Surrogate-model predictions for possibly hypothetical materials (not first-principles results):

We ran ML-DFT (r2SCAN) on the (40$\bar{1}$) face of Lu$_8$Mg$_3$Zn$_2$ in C2/m, monoclinic and found that its WF is 3.45 eV.